Estimates for ideal, clean interfaces

| compound | functional | remark | result |
|---|---|---|---|
| TiN(001)/Al-terminated AlB$_2$(0001) stack | surrogate r2SCAN+rVV10 | this method has passed no lab check, and failed one on pairs that react | work of separation (WoS) 1.6 J/m2 |
| P6$_3$/mmc SrAgP(10$\bar{1}$0) deposited on Pnma SnS(100) | surrogate r2SCAN+rVV10 | - | work of interfacial separation 0.6 J/m2 |